Surrogate-model predictions

film of P-43m Cu3VSe4(110) on Pm-3m ScF3(110)
functional: ML-estimated r2SCAN+rVV10
ideal work of separation (W_sep): 0.54 J m-2

Cmcm NbB(111) on Pnma MoGe2(001)
functional: ML-estimated r2SCAN+rVV10
ideal work of separation (W_sep): 3.72 J m-2

film of Fd-3m ZrW2(100) on Pm-3m NdHg(100)
functional: ML-estimated r2SCAN+rVV10
ideal work of separation (W_sep): 3.67 J m-2

film of R-3m Ba3Nb2O8(0001) on P3121 BaZnO2(0001)
functional: ML-estimated r2SCAN+rVV10
ideal work of separation (W_sep): 1.18 J m-2